Machine-learning estimates, not calculations

Fm-3m Au(111) on P63/mmc Re(0001) | estimated r²SCAN+rVV10 | W$_{sep}$ 3.2 J m⁻²
BaO-ended BaTiO$_{3}$(001) (cubic perovskite structure) with a Ti(0001) overlayer | estimated r²SCAN+rVV10 (remark: this method failed a lab check: a work of adhesion's change between two substrates) | W$_{sep}$ 1.4 J m⁻²
Pm-3m TiRu(100) on P42/mnm RuO2(100) | estimated r²SCAN+rVV10 | W$_{sep}$ 5.7 J m⁻²
ZnSiN$_{2}$(010) [Pna2$_{1}$] covered by YAg(110) [Pm$\bar{3}$m] | estimated r²SCAN+rVV10 (remark: this method failed a lab check: work of separation) | W$_{sep}$ 2.2 J m⁻²
Ba$_{3}$P$_{2}$O$_{8}$(0001) [R$\bar{3}$m] covered by PrOCl(001) [P4/nmm] | estimated r²SCAN+rVV10 | W$_{sep}$ 0.2 J m⁻²
Co$_{2}$AlSi$_{2}$(0001) [P$\bar{3}$m1] covered by NbIr(110) [P4/mmm] | estimated r²SCAN+rVV10 | W$_{sep}$ 4.3 J m⁻²
Fm-3m Ni(111) on R-3m RbYS2(10-11) | estimated r²SCAN+rVV10 (remark: this method failed a lab check: work of separation) | W$_{sep}$ 1.1 J m⁻²
CaMg$_{2}$Sb$_{2}$(0001) [P$\bar{3}$m1] covered by Cd(0001) [P6$_{3}$/mmc] | estimated r²SCAN+rVV10 (remark: this method failed a lab check: work of separation) | W$_{sep}$ 0.7 J m⁻²
FeNi$_{3}$(111) [Pm$\bar{3}$m] covered by NbAs(001) [I4$_{1}$md] | estimated r²SCAN+rVV10 | W$_{sep}$ 4.6 J m⁻²
Bi$_{3}$Se$_{4}$(0001) [R$\bar{3}$m] covered by Y$_{5}$Si$_{3}$(0001) [P6$_{3}$/mcm] | estimated r²SCAN+rVV10 | W$_{sep}$ 3 J m⁻²
P21/c As2Se3(010) on Pnnm PtO2(010) | estimated r²SCAN+rVV10 | W$_{sep}$ 1.3 J m⁻²
K(110) on LaGaO3(100) (orthorhombic perovskite structure) | estimated r²SCAN+rVV10 (remark: this method failed a lab check: a work of adhesion's change between two substrates) | W$_{sep}$ 0.8 J m⁻²